Formula, Symmetry, Theory, Remark, Result
amorphous Ti72Hf18Nb10 oxide, -, ML-r²SCAN+rVV10, a learned potential made the glass, Young modulus 124 GPa
NiRh5Zr2, Pbca, ML-r2SCAN, -, formation energy -0.68 eV per atom
Al2EuTe4, Cccm, ML-r2SCAN, without LO-TO splitting, top zone-centre optical mode 368 cm-1
P-3m1 Ge2Sb2Te5(0001) on Cmcm SrSn(010), -, ML-r²SCAN+rVV10, this method failed a lab check, separation work 0.78 J/m2